Approximate values: calculated results with some random noise added.

The approximate HSE result for the metastable transition level below conduction band (-1/-2) of P on Si's site next to Ti on Si's site in β-Si3N4 (P63/m) is 1.27 eV.
Approximate HSE | a nitrogen-site vacancy in β-silicon nitride | metastable transition level below conduction band (+2/+1) | 5.4 eV
With exchange and correlation described by approximate HSE, the metastable transition level below conduction band (+4/+3) for a pair made of an oxygen-site vacancy and carbon incorporated on the oxygen sublattice in HZO (Pc, chemically ordered alloy) is about 2.60 eV.
Applied to hydrogen at an interstitial site in calcium fluoride (Fm$\bar{3}$m), approximate HSE gives the metastable transition level below conduction band (0/-1) as about 3.7 eV.
Evaluating the metastable transition level below conduction band (+5/+4) for a pair made of nitrogen incorporated on the oxygen sublattice and molybdenum incorporated on the indium sublattice in cubic indium oxide (remark: the host may rearrange around Mo_In–N_O(+4)) with approximate HSE gives 2.40 eV.
Property: metastable transition level below conduction band (-1/-2); system: Ga on Hf's site in HfZrO4 (Pc, an ordered alloy); approximate HSE value: 0.3 eV.
The metastable transition level below conduction band (-2/-3) obtained with approximate HSE for a pair made of oxygen at an interstitial site and antisite silicon on the nitrogen sublattice in beta-silicon nitride (remark: Si_N–O_i can rearrange into a lower defect) is about 1.68 eV.
The approximate HSE prediction for the metastable transition level below conduction band (-1/-2) of a pair made of germanium incorporated on the lanthanum sublattice and aluminum incorporated on the lanthanum sublattice in hexagonal lanthanum oxide (P$\bar{3}$m1) is 0.33 eV.
For a system consisting of a pair made of an oxygen-site vacancy and silicon incorporated on the yttrium sublattice in cubic yttrium oxide (Ia$\bar{3}$), the approximate HSE metastable transition level below conduction band (-2/-3) is 0.42 eV.
The approximate HSE value of the metastable transition level below conduction band (+3/+2) for a pair made of sulfur incorporated on the oxygen sublattice and fluorine incorporated on the oxygen sublattice in β-gallium oxide is about 1.7 eV.
Approximate HSE puts the metastable transition level below conduction band (+2/+1) for an oxygen-site vacancy in α-quartz silica (P3$_2$21) at about 4.26 eV.
Approximate HSE metastable transition level below conduction band (0/-1) for a pair made of a cadmium-site vacancy and iodine incorporated on the tellurium sublattice in sphalerite-type cadmium telluride: 1.39 eV.
Density functional theory with approximate HSE puts the metastable transition level below conduction band (0/-1) for hydrogen at an interstitial site in 3C-gallium phosphide at about 1.18 eV.
The approximate HSE value of the metastable transition level below conduction band (+1/0) for a pair made of oxygen at an interstitial site and nitrogen at an interstitial site in diamond cubic silicon (Fd$\bar{3}$m) is -0.3 eV.
Evaluating the metastable transition level below conduction band (+3/+2) for a pair made of a sulfur-site vacancy and chlorine incorporated on the sulfur sublattice in zinc-blende ZnS with approximate HSE gives 1.7 eV.
The approximate HSE number for the metastable transition level below conduction band (-1/-2) of a pair made of hydrogen at an interstitial site and lanthanum incorporated on the zirconium sublattice in monoclinic zirconia (P2$_1$/c) is 2.1 eV.
Evaluating the metastable transition level below conduction band (+6/+5) for a pair made of fluorine incorporated on the oxygen sublattice and carbon incorporated on the oxygen sublattice in ferroelectric orthorhombic hafnium oxide (remark: the host may rearrange around C_O–F_O(+5); C_O–F_O(+5) may not be converged) with approximate HSE gives about 4.9 eV.
